These calculated values have been blurred a little, so none is exact.

In this work, the shift in band alignment of InAs with respect to GaSb for Cl as an interstitial at the interface of InAs on GaSb(001) (1.33×10¹⁴ per cm²) at the approximate DFT (r2SCAN) level is about 0.14 eV.
Approximate hybrid DFT (HSE06) shift in band alignment of Al0.25Ga0.75N with respect to GaN for Cl_i at the Al0.25Ga0.75N/GaN(0001) heterointerface (2.85×10¹⁴/cm²) (remark: a nearly equal site gives another shift): about 1.1 eV.
Approximate hybrid DFT (HSE06) puts the band offset shift (Si0.5Ge0.5 − Si) for substitutional C on Ge or Si sites at the Si0.5Ge0.5/Si(001) interface (1.69×10¹⁴/cm²) (remark: the alloy is an ordered stand-in) at -0.02 eV.
Within approximate hybrid DFT (HSE06), the shift in band alignment of In0.5Al0.5As with respect to In0.5Ga0.5As for Cl_i at the In0.5Al0.5As/In0.5Ga0.5As(001) heterointerface (1.44×10¹⁴/cm²) comes to about 0.0 eV.
This section concerns P substituting for Sb at the InAs/GaSb(001) heterointerface (0.66×10¹⁴/cm²), whose shift in band alignment of InAs with respect to GaSb in approximate DFT (r2SCAN) is about 0.0 eV.
With approximate hybrid DFT (HSE06), the band offset shift (Si0.75Ge0.25 − Si) for substitutional Pb on Ge or Si sites at the Si0.75Ge0.25/Si(001) interface (1.69×10¹⁴/cm²) (remark: the alloy is an ordered stand-in) is 0.01 eV.
Our approximate DFT (r2SCAN) estimate of the shift in band alignment of In0.5Ga0.5P with respect to GaAs for Sc in place of Ga or In at the interface of In0.5Ga0.5P on GaAs(001) (0.78×10¹⁴ per cm²) is about 0.00 eV.
In the case of Bi replacing As or P at the interface of In0.5Ga0.5As grown on InP(001) (1.43×10¹⁴/cm²), the shift in band alignment of In0.5Ga0.5As with respect to InP from approximate DFT (r2SCAN) is about -0.02 eV.
With exchange and correlation described by approximate hybrid DFT (HSE06), the shift in band alignment of In0.5Al0.5As with respect to InP for Sb replacing As or P at the interface of In0.5Al0.5As grown on InP(001) (1.43×10¹⁴/cm²) is -0.01 eV.
